Estimated by a model fitted to DFT

| crystal | method | remark | work of separation [J/m²] |
|---|---|---|---|
| Ti₃AlN(100) deposited on SrAg₅(10-10) | ML-r2SCAN+rVV10 | - | 2.09 |
| Rh(111) deposited on Mo₃Si(100) | ML-r2SCAN+rVV10 | - | 4.96 |
| IrSi(011) deposited on B₁₃C₂(01-12) | ML-r2SCAN+rVV10 | - | 3.59 |
| BaAg₅(10-10) deposited on WN(10-10) | ML-r2SCAN+rVV10 | - | 1.67 |
| Al(111) deposited on La₄Ti₃O₁₂(0001) | ML-r2SCAN+rVV10 | this method failed a lab check: work of separation | 1.1 |
| Hf(0001)/Bi₂O₃(−101) interface | ML-r2SCAN+rVV10 | this method failed a lab check: a work of adhesion's change between two substrates | 3.01 |
| Ni₂In₃(01-11) deposited on TiC(100) | ML-r2SCAN+rVV10 | - | 2.37 |
| LiGa(111) deposited on Na₂O(111) | ML-r2SCAN+rVV10 | this method failed a lab check: work of separation | 0.86 |
| AlB2-type YSi₂(10-11) deposited on Na(110) | ML-r2SCAN+rVV10 | - | 0.89 |
| Fm-3m TiN(100) on Cmcm ScGe2(001) | ML-r2SCAN+rVV10 | - | 1.34 |
| Cu₃Au(100) deposited on HfSi₂(001) | ML-r2SCAN+rVV10 | - | 3.21 |
| Nb(110)/TaN-terminated Ta₂N(11−21) interface | ML-r2SCAN+rVV10 | this method has passed no lab check, and failed one on pairs that react | 4.24 |